Properties predicted by machine learning for real and hypothetical materials (not simulated directly)

ML-DFT (r2SCAN) run on SrZrN2 (space group R-3m) finished: largest ω_LO among the polar modes = 589 cm⁻¹
ML-DFT (r2SCAN) run on monoclinic MgO6Po2Zn (space group C2/c, monoclinic) finished: largest ω_LO among the polar modes = 697 cm⁻¹
ML-DFT (r2SCAN) run on tetragonal BiO2SSc (space group P4mm, tetragonal) finished: largest ω_LO among the polar modes = 613 cm⁻¹
ML-r2SCAN+rVV10 and r2SCAN run on triclinic C15H12Cl2N2O2 (space group P-1, triclinic) finished: largest ω_LO among the polar modes = 3333 cm⁻¹